compound, space group, functional, width of hyperbolic range [eV]
La2OsY2Zn4, Cmmm, ML-DFT-r2SCAN, 0.000
GaIn2Pt5, Pbam, ML-DFT-r2SCAN, 0.000
GaNi6Pa2TeZn2, Pnma, ML-DFT-r2SCAN, 0.000
Pt2Rh3Sc4, C2/m, ML-DFT-r2SCAN, 0.000
Ni5Ag2Te12Pd2, R3m, ML-DFT-r2SCAN, 0.000
Ca8GePtSb, C2/m, ML-DFT-r2SCAN, 0.000
AuHf4N3V2Zn, P-6m2, ML-DFT-r2SCAN, 0.000
Co2Se4Zn, C2/m, ML-DFT-r2SCAN, 0.000
Ag6Cu2Ge, C2/m, ML-DFT-r2SCAN, 0.000
Ca2MgNi4Sb3, P-4m2, ML-DFT-r2SCAN, 0.000
Ag9GaIn2La12, C2, ML-DFT-r2SCAN, 0.000
CrCo5Se, P4/mmm, ML-DFT-r2SCAN, 0.000
Sc2Ta2C3, C2/m, ML-DFT-r2SCAN, 0.000
Cu21N5P3Zr6, Immm, ML-DFT-r2SCAN, 0.000
AgGaLi4MgNi, Pmmm, ML-DFT-r2SCAN, 0.000
IrTiY, Pnma, ML-DFT-r2SCAN, 0.000